Predictions of a model fitted to DFT for known or invented materials:

When Mg2VI6 in Ima2 is calculated with ML-r2SCAN+U+rVV10, the predicted dE_g/d ln V is 1.1 eV.
When CaGeV2O7 in C2 is calculated with ML-r2SCAN+U, the predicted dE_g/d ln V is 0.3 eV.
We ran ML-r2SCAN+rVV10 on Na2MoS4 in Pnma and found that its predicted dE_g/d ln V is 1.0 eV.
When ZnMg6VO8 in P-4 is calculated with ML-r2SCAN+U, the predicted dE_g/d ln V is -4.8 eV.
When (NH4)2CsAlF6 in Fm-3m is calculated with ML-r2SCAN+U, the predicted dE_g/d ln V is -5.4 eV.
When Al2Bi6PtSe13 in Cmc21 is calculated with ML-r2SCAN+rVV10, the predicted dE_g/d ln V is 1.0 eV.
We ran ML-r2SCAN+rVV10 on RbSe in I4/mcm and found that its predicted dE_g/d ln V is -0.2 eV.
When K3Ga(PO4)2 in P-1 is calculated with ML-DFT-r2SCAN, the predicted dE_g/d ln V is -3.4 eV.
When CaMo3Se2S2 in Cc is calculated with ML-DFT-r2SCAN, the predicted dE_g/d ln V is 0.6 eV.
We ran ML-DFT-r2SCAN on MgAlBO4 in Imma and found that its predicted dE_g/d ln V is -9.7 eV.
When KSi2V3O9 in P63 is calculated with ML-r2SCAN+U, the predicted dE_g/d ln V is 0.1 eV.
When Cs4TiO4 in P-1 is calculated with ML-DFT-r2SCAN, the predicted dE_g/d ln V is -4.5 eV.